# Predictions of a model fitted to DFT for possibly hypothetical materials (not first-principles results)

## BiC2GeSc4 (P-6m2, hexagonal)
ML-r²SCAN results
modulus of rigidity (G): 64 GPa

## amorphous Ge58Se29Te13
ML-r²SCAN results
remark: a learned potential made the glass
DC dielectric constant: 24.4

## ScGa2 on SiGe(110)
ML-r2SCAN with HSE06 band edges results
remark: this method failed a lab check
electron barrier height: 0.53 eV

## SrHgGeSiAsN3 (P1)
ML-r2SCAN+rVV10 results
modulus of rigidity (G): 47.1 GPa